Estimated by a model fitted to DFT

With ML-predicted HSE06, we obtain for interstitial Y diffusion in zinc-blende CdTe (space group F4̄3m) (q=+3) a migration barrier of 1.25 eV.

Calculations on interstitial Fe diffusion in zinc-blende GaAs (space group F4̄3m) (q=+3) with estimated HSE06 yield a migration barrier of 0.94 eV.

With ML-r2SCAN, we obtain for interstitial Si diffusion in hexagonal La₂O₃ (space group P3̄m1) (q=-2) a migration barrier of 1.21 eV.

With ML-predicted r2SCAN, we obtain for interstitial Co diffusion in corundum Al₂O₃ (space group R3̄c) (q=0) a migration barrier of 1.77 eV.

With estimated HSE06, we obtain for migration of the S_O–V_O pair in polar orthorhombic HfO₂ (space group Pca2₁) (q=-2) a migration barrier of 3.24 eV.

Calculations on interstitial S diffusion in wurtzite AlN (space group P6₃mc) (q=+2) with ML-r2SCAN yield a migration barrier of 1.69 eV.

Calculations on migration of the Hf_Si–V_Si pair in 4H-SiC (space group P6₃mc) (q=0) with surrogate r2SCAN yield a migration barrier of 5.21 eV.

With ML-r2SCAN, we obtain for interstitial vanadium diffusion in zinc-blende BAs (space group F4̄3m) (q=0) a migration barrier of 2.5 eV.

Calculations on Ge migration by the interstitial mechanism in TiO2 (space group I41/amd) (anatase, charge +2) with ML-estimated r2SCAN yield a migration barrier of 1.16 eV.

With surrogate r2SCAN, we obtain for interstitial Cl diffusion in zircon-type HfSiO₄ (space group I4₁/amd) (q=+3) a migration barrier of 1.35 eV.

Calculations on migration of the Au_Ir–V_Ir pair in fcc Ir (space group Fm3̄m) with ML-estimated r2SCAN yield a migration barrier of 2.47 eV.

With estimated HSE06, we obtain for interstitial S diffusion in rutile SnO₂ (space group P4₂/mnm) (q=0) a migration barrier of 0.78 eV.